Learned estimates of DFT results for materials that may not exist:

- Al2 As4 Mg1 Si1 in I-4, (110) surface: ML-r2SCAN+rVV10 surface energy σ 0.9 J/m^2
- Os3 W1 Zr2 in R-3m, (0001) surface: ML-r2SCAN surface energy σ 2.9 J/m^2
- Ba2 Na1 O6 Pu1 in Fm-3m, (211) surface: ML-r2SCAN surface energy σ 0.8 J/m^2
- Co1 Cr6 Rh1 in Pm-3, (201) surface: ML-r2SCAN surface energy σ 2.3 J/m^2
- Ba1 Fe3 Mn3 O11 in Cmcm, (110) surface: ML-r2SCAN+U surface energy σ 1.1 J/m^2
- Au4 La2 Rb1 in I4/mmm, (112) surface: ML-r2SCAN surface energy σ 0.6 J/m^2
- O6 Ti1 V3 in R-3, (3-1-21) surface: ML-r2SCAN+rVV10 surface energy σ 1.7 J/m^2
- Cu4 Nb4 O13 in F-43m, (111) surface: ML-r2SCAN surface energy σ 0.8 J/m^2
- Fe1 Rh1 in P4/mmm, (110) surface: ML-r2SCAN surface energy σ 2.3 J/m^2
- Be1 Hg2 S4 Zn1 in I-4, (102) surface: ML-r2SCAN+rVV10 surface energy σ 0.6 J/m^2
- Ga1 Li3 Pd2 in I4_1/amd, (101) surface: ML-r2SCAN surface energy σ 0.9 J/m^2
- Ni1 O1 in Pnnm, (110) surface: ML-r2SCAN surface energy σ 1.5 J/m^2
- Pd4 Si1 Zn3 in I4/mmm, (105) surface: ML-r2SCAN surface energy σ 1.3 J/m^2
- N2 Nb3 in R-3c, (01-12) surface: ML-PBEsol surface energy σ 2.5 J/m^2
- Ti5V2N8 in P-6m2, (0001) surface: ML-r2SCAN surface energy σ 1.3 J/m^2
- B1 Be2 N4 P1 in I-4, (102) surface: ML-r2SCAN surface energy σ 2.8 J/m^2